Predictions of a model fitted to DFT (not simulated directly)

When the (01-12) surface of SrGe (P-3) is calculated with ML-r²SCAN, the work function is 2.78 eV.
We ran ML-r²SCAN on orthorhombic NiCuZnGa (Immm) and found that its estimated band gap Eg is 0.00 eV.
We ran ML-r²SCAN+rVV10 on a learned potential's paths on diffusion of interstitial Al in cubic Al4SbAs3 (P-43m) (path: the easiest) and found that its migration barrier is 0.82 eV.
We ran ML-r²SCAN on orthorhombic Mg6In6Bi2Pd5Rh5 (Immm) and found that its estimated band gap Eg is 0.00 eV.
When Co on 4H-SiC(0001) is calculated with ML-r²SCAN with HSE06 band edges (remark: this method failed a lab check), the n-type SBH is 1.61 eV.
We ran ML-HSE on monoclinic NpTeBr (C2/m) and found that its optical permittivity ε_opt is 6.25.
When the (100) surface of Zn4SbAsAt2 (I-42m) is calculated with ML-r²SCAN+rVV10, the surface energy is 0.43 J/m2.
When a monoclinic Pt3Ge5(10-1) slab (C2/m) is calculated with ML-BEEF-vdW, on RPBE's structures, the O adsorption energy (BEEF-vdW) is 0.24 eV.
We ran ML-HSE on a rhombohedral Cr2(SeO4)3(10-14) slab (R-3) (from the bulk band edges) and found that its ionisation energy is 8.91 eV.
We ran ML-r²SCAN on orthorhombic MnAlGa2Fe3 (Cmcm) and found that its formation energy from the elements is -0.12 eV/atom.
We ran ML-r²SCAN+rVV10 on glassy Si0.905B0.095:H (16 at.% H, density 1.626 g/cm³) (remark: a learned potential made the glass) and found that its formation energy E_f is 0.34 eV/atom.
We ran ML-r²SCAN+rVV10 with HSE06 band edges on the V(Ir) defect in triclinic K3Rh2IrSe6 (P-1) (remark: further charges may be stable) and found that its charge-state transition level (0/-) referenced to the VBM is 0.68 eV.
We ran ML-r²SCAN on a crystalline Hf3ZrN4 gate on ZrO2 (remark: a learned potential made the glass) and found that its rigid work of separation is 2.94 J/m2.
When monoclinic La4Ag2Ga (C2/m) is calculated with ML-r²SCAN, the plasma energy is 2.47 eV.
When the rhombohedral KYS2(0001)/antifluorite Na2Te(111) heterointerface is calculated with ML-r²SCAN+rVV10 with HSE06 band edges, the hole barrier from KYS2 into Na2Te is -0.48 eV.
We ran ML-r²SCAN+rVV10 on glassy cobalt-nitrogen-hydrogen (70 at.% Co, 4 at.% N and 26 at.% H, density 1.746 g/cm³) (remark: a learned potential made the glass) and found that its formation energy E_f is 0.20 eV/atom.